A fitted model's guesses for real and hypothetical materials

We ran ML-DFT-r2SCAN on tetragonal Au₄HfRh₅ in P4/mmm and found that its reflectance (dip in reflectance) is 52 %. When Ca5Mg4Ti3In8 in C2/m is calculated with ML-DFT-r2SCAN, the reflectance (dip in reflectance) is 52 %. When tetragonal SrSc₂GaN in P4/mmm is calculated with ML-r2SCAN+rVV10, the reflectance (dip in reflectance) is 41 %. We ran ML-DFT-r2SCAN on cubic AgCo₅S₈ in F4̄3m and found that its reflectance (dip in reflectance) is 37 %.